Surrogate-model predictions

## IGZO [P2/m, monoclinic], fluorine–sodium complex (F_i–Na_Zn), chemically ordered alloy
ML-estimated HSE06 results
remark: shallow levels aren't counted
transition level above valence band (0/-1): 0.82 eV

## tetragonal germanium dioxide, carbon–arsenic complex (C_O–As_Ge)
ML-predicted HSE06 results
remark: shallow levels aren't counted
transition level above valence band (+7/+5): 0.19 eV

## zircon-type ZrSiO4 [I41/amd, tetragonal], interstitial germanium diffusion, q = +4
surrogate HSE06 results
migration barrier: 1.16 eV

## MgO [Fm-3m], Fe on Mg's site next to Zr on Mg's site
ML-HSE06 results
binding energy (positive if they attract) (Fermi level at the valence band's top): -1.31 eV

## zinc-blende ZnS [F-43m], N on S's site next to interstitial O
ML-HSE06 results
binding energy (positive if they attract) (N_S(0) + O_i(+1) → N_S–O_i(+1)): 1.56 eV

## wurtzite zinc oxide [P63mc, hexagonal], arsenic–silver complex (As_Zn–Ag_Zn)
estimated HSE06 results
binding energy (positive if they attract) (Fermi level at the conduction band's bottom): 0.73 eV

## zincblende gallium phosphide [F-43m, cubic], potassium–silicon complex (K_i–Si_Ga)
estimated HSE06 results
remark: shallow levels aren't counted
transition level below conduction band (+2/0): 0.14 eV

## tetragonal strontium titanate, phosphorus–magnesium complex (P_O–Mg_Sr)
ML-predicted HSE06 results
remark: shallow levels aren't counted
transition level above valence band (+5/+3): 1.86 eV